Machine-learning estimates, not calculations

[estimated HSE06] bulk hexagonal BN, As_B-C_B complex: binding energy (Fermi level at the conduction band's bottom) = 0.82 eV